Neural-network predictions:

## Mo (110)–ZnO (10−10) interface
ML-r²SCAN+rVV10 with HSE06 band edges results
Schottky barrier Φn: -0.16 eV

## GaAs0.875Sb0.125/Zn0.75Mg0.25Se0.3125Te0.6875 heterojunction, strained to In0.375Al0.625As (001)
ML-HSE06 + spin-orbit coupling results
remark: this method failed a lab check
valence band step from Zn0.75Mg0.25Se0.3125Te0.6875 to GaAs0.875Sb0.125: 0.46 eV

## BaMg3O4 in No. 39
ML-r2SCAN meta-GGA results
B0: 99 GPa

## Fe2Ni3Pd3 in Pmmm, (114) surface
ML-r2SCAN meta-GGA results
surface energy per unit area: 1.88 J/m²

## CuAu (101)–La2O3 (0001) interface
ML-r²SCAN+rVV10 results
remark: this method failed a lab check
interfacial cleavage energy: 0.91 J/m²

## MnNiP2 in No. 26
ML-r2SCAN meta-GGA results
B0: 129 GPa

## LiRhO2 (10-14)/CaZrO3 (001) interface
ML-r²SCAN+rVV10 with HSE06 band edges results
valence band step from CaZrO3 to LiRhO2: 1.69 eV

## Mg2Si (111)/GeSb2Te4 (0001) interface
ML-r²SCAN+rVV10 with HSE06 band edges results
valence band step from GeSb2Te4 to Mg2Si: 0.33 eV

## amorphous In45Sn38Zn17 oxide
ML-r²SCAN+rVV10 results
remark: a learned potential made the glass
tensile modulus: 114 GPa

## Mg in No. 191, dilute solid solution of gallium
ML-r2SCAN meta-GGA results
solution energy referenced to the solute's elemental chemical potential: -0.29 eV

## CdGeTe in No. 156
ML-HSE06+D3 results
predicted energy gap: 0.00 eV

## Ge2H2O5 in No. 14
ML-r2SCAN meta-GGA results
electronic dielectric permittivity εel (r2SCAN meta-GGA): 3.14

## CuMg2S9 in No. 123
ML-r2SCAN meta-GGA results
modulus of rigidity: 21.8 GPa

## O5PTeTl in No. 2
ML-r2SCAN meta-GGA results
electron effective mass m*: 1.14 m₀

## Al2GeMgP4 in No. 7
ML-r2SCAN meta-GGA results
static εr: 10.2

## P impurity in Ni at T = 800 K
ML-r2SCAN meta-GGA results
free energy change per solute atom on segregation from the bulk to grain boundaries: -1.01 eV

## amorphous Co0.69B0.25Zr0.06
ML-r2SCAN meta-GGA results
remark: a learned potential made the glass; the modulus is about 15% above a fully relaxed glass's
tensile modulus: 186 GPa

## K5O6Te in No. 12
ML-HSE06 hybrid DFT results
predicted energy gap: 0.18 eV

## CaLaO2 in No. 166, (10-17) surface
ML-r2SCAN meta-GGA results
surface energy per unit area: 0.81 J/m²

## Cu2O3SiTeZn in No. 8
ML-r2SCAN meta-GGA results
hole eff. mass: 0.96 m₀

## Ti4P3/Si (110) metal-semiconductor junction
ML-r²SCAN with HSE06 band edges results
remark: this method failed a lab check
Schottky barrier Φn: 0.38 eV

## Nb3Rh2Ru6Si4Yb in No. 25
ML-r2SCAN meta-GGA results
remark: without LO-TO splitting
maximum zone-center phonon frequency (no LO-TO splitting): 376 1/cm

## LuMg (100) deposited on TaO2 (100)
ML-r²SCAN+rVV10 results
remark: this method failed a lab check
work of separation (WoS): 2.70 J/m²

## Nb2CO in I41/amd, (001) surface
ML-r2SCAN meta-GGA results
surface energy per unit area: 1.28 J/m²